Estimates from a network trained on simulations for possibly hypothetical materials.

Li2GeS3 (space group Cc), neutral S vacancy, S-rich
functional: ML-r2SCAN meta-GGA
formation enthalpy: 1.6 eV